Sr2Y4CuRh intermetallic (P63mc) was studied in ML-r²SCAN+rVV10, where its Young's modulus equals 39 GPa.
Within ML-r²SCAN, Mg6PdSr intermetallic (Pm-3) is found to have a Young's modulus of 47 GPa.